Output of a DFT surrogate for real and hypothetical materials.

BaCr(SO3)2 (Fmmm); ML-r2SCAN; effective mass of a hole (m*$_{h}$): 6 m₀
MnLiSi$_{2}$O$_{6}$ (P$\bar{1}$, no. 2), at a temperature of 300 K; ML-r2SCAN; κ$_{L}$ (isotopically pure): 6 W m⁻¹ K⁻¹
Ga$_{2}$ZnSeS$_{3}$ (P1, no. 1), at a temperature of 300 K; ML-r2SCAN; κ$_{L}$ (isotopically pure): 13 W m⁻¹ K⁻¹
Na$_{2}$PtO$_{2}$ (001) deposited on CaCrO$_{4}$ (100); ML-r2SCAN+rVV10 with HSE06 band edges; band offset VBM(Na$_{2}$PtO$_{2}$) − VBM(CaCrO$_{4}$): 2.5 eV
(10$\bar{1}$7) Ti$_{2}$CdMgO$_{6}$ surface (R3, no. 146); ML-r2SCAN; surface energy per unit area: 1.1 J/m2
Zn (0001)/WSi$_{2}$N$_{4}$ monolayer; ML-r2SCAN+rVV10; work of separation without relaxation: 0.4 J/m2
RhRu$_{2}$V$_{9}$Ta$_{6}$ (Imm2, no. 44); ML-r2SCAN+rVV10; predicted E$_{gap}$: 0.0 eV
(10$\bar{1}$2) PdTc$_{2}$Ga$_{8}$Al$_{5}$Zr$_{3}$ surface (P$\bar{6}$m2, no. 187); ML-r2SCAN; electron work function: 4.2 eV
Cu$_{2}$Zn$_{10}$S$_{8}$I$_{5}$Cl$_{3}$ (P$\bar{1}$, no. 2); ML-r2SCAN+rVV10; effective mass of a hole (m*$_{h}$): 2.2 m₀
BGa$_{3}$N$_{4}$ (Cm, no. 8), gallium interstitial; an ML model of the study of a defect (r2SCAN, against HSE06's band edges) (remark: further charges may be stable); E$_{form}$ (mid-gap Fermi level, growth conditions favoring the defect): 4.4 eV
Pd$_{2}$TiY$_{3}$ (Cmmm, no. 65); ML-r2SCAN; bulk modulus B: 77 GPa
KAu8Ga14 (I4/mmm), (001) surface; ML-r2SCAN+rVV10; electron work function: 1.9 eV
NiSi2 on Ge(110); ML-r2SCAN; interfacial energy σ: 0.8 J/m2
CdSeTe (18.75% Te)/Hg$_{0.375}$Cd$_{0.625}$Se$_{0.5625}$Te$_{0.4375}$ interface (substrate: CdTe(110)); ML-HSE06 with spin–orbit coupling (remark: this method failed a lab check); band offset CBM(Hg$_{0.375}$Cd$_{0.625}$Se$_{0.5625}$Te$_{0.4375}$) − CBM(CdSe$_{0.8125}$Te$_{0.1875}$): -0.3 eV
Al (111)/SnS monolayer; ML-r2SCAN+rVV10; work of separation without relaxation: 0.5 J/m2
amorphous Si37Sc37Ta26 oxide; ML-r2SCAN (remark: a learned potential made the glass); ε(0): 11
a-Al$_{0.43}$Mg$_{0.36}$Ga$_{0.21}$O$_{x}$; ML-r2SCAN (remark: a learned potential made the glass); formation energy: -2.8 eV atom⁻¹
Pd$_{7}$Te$_{2}$ (P2$_{1}$/c, no. 14), Pd_Te + Te_Pd antisite pair, charge: 0; ML-r2SCAN; energy cost of swapping two nearby atoms: 1.6 eV
Pd2BiP2Se (P21212), (010) surface; an ML model of the study of adsorption in HSE06+D4 (starting from r2SCAN's structures); HSE06+D4 adsorption energy of hydrogen: -0.4 eV
Cu1 Fe1 Li2 O9 Rh4 (P6̄m2); ML-r2SCAN+U; effective mass of a hole (m*$_{h}$): 6 m₀
VCo$_{2}$ScB$_{8}$ (Fmmm, no. 69); ML-r2SCAN; bulk resistivity at room temperature: 25 micro-ohm cm
(011) InPtNa$_{3}$ surface (Cm, no. 8); an ML model of the study of adsorption in HSE06 (starting from r2SCAN's structures); sulfur adsorption energy calculated with the HSE06 hybrid functional: -1.8 eV
InRu$_{2}$Sc (Fm$\bar{3}$m, no. 225); ML-r2SCAN; ħω_p: 5.1 eV
Co$_{9}$CeSi$_{4}$ (I4/mcm, no. 140); ML-r2SCAN; predicted E$_{gap}$: 0.0 eV